Rough figures, taken from calculations and perturbed at random.

At the approximate HSE06 hybrid DFT level, the change in the band offsets of AlAs relative to GaAs for the AlAs/GaAs(001) heterojunction with an interfacial O_As defect (1.56×10¹⁴ per cm²) (remark: a nearly equal site gives another shift) is 0.0 eV.
In approximate HSE06 hybrid DFT, the change in the band offsets of In0.25Ga0.75N relative to GaN associated with Al in place of Ga or In at the interface of In0.25Ga0.75N on GaN(0001) (2.85×10¹⁴ per cm²) is about 0.02 eV.
Result for N in place of As at the interface of Al0.25Ga0.75As on GaAs(001) (1.56×10¹⁴ per cm²), approximate HSE06 hybrid DFT level, change in the band offsets of Al0.25Ga0.75As relative to GaAs: about 0.04 eV.
If approximate r2SCAN meta-GGA is used for N incorporated on As or P sites at the In0.5Ga0.5As/InP(001) heterojunction interface (0.72×10¹⁴ per cm²), the resulting change in the band offsets of In0.5Ga0.5As relative to InP is 0.01 eV.
At the approximate r2SCAN meta-GGA level, the change in band offsets (germanium relative to silicon) for substitutional Sn on Ge or Si sites at the Ge/Si(111) interface (1.95×10¹⁴ per cm²) is -0.04 eV.
Going by approximate r2SCAN meta-GGA, the change in the band offsets of Si0.5Ge0.5 relative to Si for Sn in place of Ge or Si at the interface of Si0.5Ge0.5 on Si(110) (0.6×10¹⁴ per cm²) (remark: the alloy is an ordered stand-in) should be about 0.0 eV.
The value we adopt for the approximate HSE06 hybrid DFT change in the band offsets of In0.25Ga0.75As relative to GaAs of the In0.25Ga0.75As/GaAs(001) heterojunction with an interfacial Bi_As defect (1.56×10¹⁴ per cm²) is 0.0 eV.
Turning to N incorporated on Ge or Si sites at the boundary between the Si0.75Ge0.25 layer and the underlying Si(001) (0.84×10¹⁴ per cm²) (remark: another sort of site lies lower; the alloy is an ordered stand-in; a nearly equal site gives another shift), the approximate r2SCAN meta-GGA change in the band offsets of Si0.75Ge0.25 relative to Si amounts to about 0.0 eV.
With exchange and correlation described by approximate r2SCAN meta-GGA, the change in the band offsets of GaP relative to Si for O as an interstitial at the interface of GaP on Si(001) (0.84×10¹⁴ per cm²) is about 0.0 eV.
The approximate r2SCAN meta-GGA result for the change in the band offsets of In0.5Ga0.5As relative to InP of N incorporated on As or P sites at the In0.5Ga0.5As/InP(001) heterojunction interface (1.43×10¹⁴ per cm²) is -0.04 eV.
Approximate HSE06 hybrid DFT | N incorporated on Ge or Si sites at the boundary between the Si0.5Ge0.5 layer and the underlying Si(110) (1.19×10¹⁴ per cm²) (remark: another sort of site lies lower; the alloy is an ordered stand-in) | change in the band offsets of Si0.5Ge0.5 relative to Si | -0.02 eV
